These calculated values have been blurred a little, so none is exact.

Result for Ir3Si(001) on Nb3Te4(10-10), approximate r2SCAN+rVV10 level, ideal work of separation: 2.0 J m⁻².
The approximate r2SCAN+rVV10 ideal work of separation for BaAu2P4(001) on InSb(110) is 1.0 J m⁻².
Checked the approximate r2SCAN+rVV10 ideal work of separation for CeO2(110) on KTaO3(110) and got about 1.16 J m⁻².
The predicted ideal work of separation for R-3m SnSb2Te4(0001) on Cm ScAl3N4(010) [wurtzite (11-20)], using approximate r2SCAN+rVV10, is 0.65 J m⁻².
